Machine-learning estimates, not calculations

According to estimated r²SCAN+rVV10, P4/mmm BaNb4O6(001) on R-3m RbTbS2(0001) (remark: this method failed a lab check: work of separation) has an interface separation energy of 0.34 J m⁻².
According to estimated r²SCAN+rVV10, Mn5Si3-type Ti5Si3(10-10) on an inverse perovskite Ti3InN(110) substrate has an interface separation energy of 4.57 J m⁻².
At the estimated r²SCAN+rVV10 level, tetragonal ZrSiSe(001) on a K2NiF4-type Ba2ZrS4(001) substrate (remark: this method failed a lab check: work of separation) shows an interface separation energy of 0.41 J m⁻².
At the estimated r²SCAN+rVV10 level, hexagonal Zn(0001) on an orthorhombic Ca2Sn(100) substrate (remark: this method failed a lab check: work of separation) shows an interface separation energy of 1.37 J m⁻².